1. cubic O8Pb2Ti3 in P4_332, vacancy-mediated O self-diffusion, ion charge: -2, path: the easiest: ML-HSE06 on a learned potential's paths migration barrier Em 0.66 eV
2. orthorhombic As2Se4Si in Pccm, vacancy-mediated Se self-diffusion, path: the easiest: ML-r²SCAN on a learned potential's paths migration barrier Em 0.76 eV
3. orthorhombic Ga3Hg2Ru9 in Pbcm, vacancy-mediated Ru self-diffusion, path: the easiest: ML-r²SCAN on a learned potential's paths migration barrier Em 1.72 eV
4. hexagonal cobalt tetraboride (CoB4) in P6/mmm, vacancy-mediated Co self-diffusion, path: the easiest: ML-HSE06 on a learned potential's paths migration barrier Em 1.87 eV
5. orthorhombic Se7Sn2Sr3 in Cmcm, interstitial Sr (Sr_i) diffusion, ion charge: 2, path: the easiest: ML-HSE06 on a learned potential's paths migration barrier Em 0.74 eV
6. orthorhombic In2La3NaSe8 in Cmc2_1, vacancy-mediated In self-diffusion, ion charge: 1, path: the easiest: ML-r²SCAN on a learned potential's paths migration barrier Em 1.00 eV
7. Mg2Bi2O5 in Pnma, Mg migration by the vacancy mechanism, charge: 2, path: the easiest: ML-r²SCAN on a learned potential's paths migration barrier Em 1.69 eV
8. orthorhombic KLiPuS3 in Cmcm, vacancy-mediated S self-diffusion, ion charge: -2, path: the easiest: ML-HSE06 on a learned potential's paths migration barrier Em 0.80 eV
9. tetragonal barium ruthenium trioxide (BaRuO3) in I4/mcm, vacancy-mediated O self-diffusion, path: the easiest: ML-r²SCAN on a learned potential's paths migration barrier Em 1.86 eV
10. orthorhombic GaN2Sc in Pmc2_1, interstitial N (N_i) diffusion, path: the easiest: ML-r²SCAN on a learned potential's paths migration barrier Em 1.25 eV
11. triclinic C16H12O5 in P-1, vacancy-mediated C self-diffusion, ion charge: 3, path: the easiest: ML-HSE06 on a learned potential's paths migration barrier Em 0.98 eV
12. cubic silver metaantimonate (AgSbO3) in Pn-3, vacancy-mediated Sb self-diffusion, ion charge: 2, path: the easiest: ML-r²SCAN on a learned potential's paths migration barrier Em 1.98 eV